Machine-learning estimates for materials that may not exist (not simulated directly).

Formula & Space group & Method & Bulk resistivity × electron mean free path [×10⁻¹⁶ Ω m²] \\
\hline
Fe2 Ga4 Mn1 Ti2 & P$\bar{1}$ & ML-r2SCAN & 25 \\
Al2 Au1 Ca1 & Cmcm & ML-r2SCAN & 18 \\
LaSc2Te4 & Cmcm & ML-r²SCAN+rVV10 & 44 \\
Ca1 Ge2 Ni3 & P6/mmm & ML-r2SCAN & 11 \\
Sm2FePtN & P4/mmm & ML-r2SCAN & 20 \\
La2MgAs & Cmcm & ML-r²SCAN+rVV10 & 35 \\
Mg1 Pd2 Si2 & P4/nmm & ML-r2SCAN & 12 \\
Se4 V3 & C2/m & ML-r2SCAN & 313 \\